a-SiLaTiOxNy (Si:La:Ti = 78:15:7, O:N = 61:39) | ML-r2SCAN meta-GGA (remark: a learned potential made the glass) | formation energy: -2.3 eV atom⁻¹
a-Ge35Sb32Se24Si9 | ML-r2SCAN+D3 (remark: a learned potential made the glass) | formation energy: 0.0 eV atom⁻¹
a-SiYAlOxNy (Si:Y:Al = 49:32:19, O:N = 80:20) | ML-r2SCAN meta-GGA (remark: a learned potential made the glass) | formation energy: -2.8 eV atom⁻¹
a-As50Ge13S29Se8 | ML-r2SCAN+D3 (remark: a learned potential made the glass) | formation energy: 0.0 eV atom⁻¹
amorphous Mo60Si40 oxynitride with 11% N | ML-r2SCAN meta-GGA (remark: a learned potential made the glass) | formation energy: -2.4 eV atom⁻¹
a-As39S5Se24Si9Te23 | ML-r2SCAN+D3 (remark: a learned potential made the glass) | formation energy: 0.0 eV atom⁻¹
a-As20Ge23Si19Te38 | ML-r2SCAN+D3 (remark: a learned potential made the glass) | formation energy: 0.1 eV atom⁻¹
a-Ge28Sb33Se39 | ML-r2SCAN+D3 (remark: a learned potential made the glass) | formation energy: -0.1 eV atom⁻¹